- Al2SiO5 (space group Pnma), Rh on Al's site, in the growth that favours it most: ML-r2SCAN with HSE06 band edges (remark: further charges may be stable) E_form at the VBM (q = -1) 5.97 eV
- rhombohedral AgCdTe₂ (space group R3̄m): ML-r2SCAN+rVV10 lowest unscreened intraband plasma energy over electric-field directions 4.23 eV
- LaScTiPt2 (space group I-4m2): ML-DFT-r2SCAN ρ0λ product 17.1 ×10⁻¹⁶ Ω m²
- tetragonal Ca₃Mn₂Ge₃O₁₂ garnet: ML-r2SCAN+U predicted minimum direct band gap 1.46 eV